Note: every value here is a machine-learned estimate of the named method's result; none was calculated or measured. Some random noise has been added.

For the complex binding energy (isolated defects minus complex) for neutral defects of P on Si's site next to Pt on Si's site in zinc-blende SiGe (F-43m, an ordered alloy), estimated hybrid DFT (HSE06) yields about 1.4 eV.
Entry for the chromium-antimony pair (Cr_Si–Sb_Ge) in zinc-blende Si₀.₅Ge₀.₅ (an ordered alloy): estimated hybrid DFT (HSE06) complex binding energy (neutral pair from neutral constituents, energy released on pairing) = 1.6 eV.
Using estimated hybrid DFT (HSE06), we find that the binding energy (positive if they attract) (between neutral defects) for a complex of a substitutional C impurity and a substitutional vanadium impurity in diamond cubic Si (Fd-3m, #227) is 1.35 eV.
Based on estimated hybrid DFT (HSE06), the pairing energy (neutral pair from neutral constituents, > 0 is attractive) for Ga on Si's site next to Zn on Si's site in zinc-blende SiGe (F-43m, an ordered alloy) is estimated at about 0.81 eV.
